RuAl(110) deposited on S-ended Ti2SC(0001) (211 MAX type); ML-r2SCAN+rVV10 (remark: this method failed a lab check); interface separation energy 2.44 J/m^2
Sb(0001) deposited on Sr-ended SrZrO3(101) (orthorhombic perovskite type); ML-r2SCAN+rVV10 (remark: this method failed a lab check); interface separation energy 0.36 J/m^2
Na(110) deposited on MgTiO3(10−14) (ilmenite type); ML-r2SCAN+rVV10 (remark: this method failed a lab check); interface separation energy 0.70 J/m^2
Ag(111) deposited on YOF(0001) (rhombohedral oxyfluoride type); ML-r2SCAN+rVV10 (remark: this method failed a lab check); interface separation energy 0.44 J/m^2
Hf(0001) on TiSi2(010) (C54 structure); ML-r2SCAN+rVV10 (remark: this method failed a lab check); interface separation energy 3.95 J/m^2
W(110) on IrO2(100) (rutile structure); ML-r2SCAN+rVV10 (remark: this method failed a lab check); interface separation energy 4.81 J/m^2
In(101) deposited on Al-ended V2AlC(0001) (211 MAX type); ML-r2SCAN+rVV10 (remark: this method failed a lab check); interface separation energy 1.59 J/m^2
W(110) on VC(001) (rock salt structure); ML-r2SCAN+rVV10 (remark: this method failed a lab check); interface separation energy 4.25 J/m^2
In(101) deposited on Ta3N5(011) (pseudobrookite type); ML-r2SCAN+rVV10 (remark: this method failed a lab check); interface separation energy 0.82 J/m^2
Pd(001) deposited on NiGe(210) (MnP type); ML-r2SCAN+rVV10 (remark: this method failed a lab check); interface separation energy 3.40 J/m^2
W(110) deposited on SnO2(101) (rutile type); ML-r2SCAN+rVV10 (remark: this method failed a lab check); interface separation energy 3.67 J/m^2
W(110) deposited on LaScO3(010) (orthorhombic perovskite type); ML-r2SCAN+rVV10 (remark: this method failed a lab check); interface separation energy 1.84 J/m^2
Re(0001) deposited on SiO2(101) (α-cristobalite structure); ML-r2SCAN+rVV10 (remark: this method failed a lab check); interface separation energy 0.41 J/m^2
Pd(001) on ScPO4(100) (zircon structure); ML-r2SCAN+rVV10 (remark: this method failed a lab check); interface separation energy 0.82 J/m^2
In(101) on ZrSi2(111) (C49 structure); ML-r2SCAN+rVV10 (remark: this method failed a lab check); interface separation energy 1.29 J/m^2
Pt3Sn(111) deposited on Ca-ended CaTiO3(010) (orthorhombic perovskite type); ML-r2SCAN+rVV10 (remark: this method failed a lab check); interface separation energy 1.08 J/m^2
Pt(111) on WSi2(110) (molybdenum disilicide structure); ML-r2SCAN+rVV10 (remark: this method failed a lab check); interface separation energy 4.78 J/m^2
Cd(0001) deposited on Sr-ended SrZrO3(010) (orthorhombic perovskite type); ML-r2SCAN+rVV10 (remark: this method failed a lab check); interface separation energy 0.66 J/m^2
NiAl(110) deposited on MgTiO3(10−14) (ilmenite type); ML-r2SCAN+rVV10 (remark: this method failed a lab check); interface separation energy 0.97 J/m^2
In(101) deposited on B-ended HfB2(0001) (aluminium diboride type); ML-r2SCAN+rVV10 (remark: this method failed a lab check); interface separation energy 2.44 J/m^2
K(110) deposited on SiO2(111) (α-cristobalite structure); ML-r2SCAN+rVV10 (remark: this method failed a lab check); interface separation energy 0.94 J/m^2
RuAl(110) deposited on In2O3(110) (bixbyite structure); ML-r2SCAN+rVV10 (remark: this method failed a lab check); interface separation energy 2.05 J/m^2
CuAu(101) deposited on TiSi2(010) (C54 structure); ML-r2SCAN+rVV10 (remark: this method failed a lab check); interface separation energy 2.72 J/m^2
Mg(0001) deposited on LaInO3(001) (orthorhombic perovskite type); ML-r2SCAN+rVV10 (remark: this method failed a lab check); interface separation energy 1.75 J/m^2
Au(111) deposited on Hf-ended SrHfO3(101) (orthorhombic perovskite type); ML-r2SCAN+rVV10 (remark: this method failed a lab check); interface separation energy 1.02 J/m^2
Al(111) on NiSi2(111) (fluorite structure); ML-r2SCAN+rVV10 (remark: this method failed a lab check); interface separation energy 1.89 J/m^2
Fe(110) deposited on PtSi(210) (MnP type); ML-r2SCAN+rVV10 (remark: this method failed a lab check); interface separation energy 3.49 J/m^2
Y(0001) deposited on Zr-ended ZrB2(0001) (aluminium diboride type); ML-r2SCAN+rVV10 (remark: this method failed a lab check); interface separation energy 2.97 J/m^2
Nb(110) deposited on TiC(110) (rock salt type); ML-r2SCAN+rVV10 (remark: this method failed a lab check); interface separation energy 5.36 J/m^2
CoAl(110) on WC-ended W2C(110) (ζ-Fe2N structure); ML-r2SCAN+rVV10 (remark: this method failed a lab check); interface separation energy 3.96 J/m^2
CoAl(110) deposited on LaB6(111) (calcium hexaboride type); ML-r2SCAN+rVV10 (remark: this method failed a lab check); interface separation energy 2.32 J/m^2
Ni(111) deposited on HfN(001) (rock salt type); ML-r2SCAN+rVV10 (remark: this method failed a lab check); interface separation energy 3.69 J/m^2